C11H16N2O5S (P-1, triclinic) | ML-r²SCAN+rVV10 | estimated direct-gap volume deformation potential a_V: 0.87 eV
Zr4Ir2CN (Cmcm) | ML-r2SCAN | v_F,rms: 3.55 ×10⁵ m/s
BaScON (Pmmn) | ML-r2SCAN | splitting of the top two valence bands: 0.017 eV
Li8N2Te (I41md) | ML-r2SCAN | maximum piezoelectric coupling k² for the thickness mode: 1.39 %
Rb2WI2Cl4 (I4/mmm, tetragonal) | ML-r²SCAN+U+rVV10 | hole effective mass along c: 2.50 m0
Zn4Te3Se (P-43m), Tl on Zn's site | ML-r²SCAN+rVV10, against HSE06's band edges | deepest defect energy level (above the VBM or below the CBM, whichever is closer): 0.74 eV
SrTiCo2Ga (Pmmn, orthorhombic) | ML-r2SCAN | mean interband ε″ (800–2500 nm): 26.9
MgFeAl11 (C2/m, monoclinic) | ML-r2SCAN | Debye temperature: 490 K